ML estimates for known or invented materials (not first-principles results).

compound; space group; case; theory; result
ZrGa2O5; Cmcm, #63; -; ML-DFT-r2SCAN; high-frequency relative permittivity 3.9
U2Cd3O7; C2, #5; -; ML-DFT-HSE06; predicted bandgap energy 1.3 eV
ReK2Cl5F(110); I4mm, #107; from the bulk band edges; ML-DFT-HSE06; VBM depth below vacuum 6.9 eV
Pm-3m PbTiO3(100) on Pca21 CoAsS(010); -; -; ML-r2SCAN+rVV10 with HSE06 band edges; valence band discontinuity ΔE_v (positive if higher in PbTiO3) 0.2 eV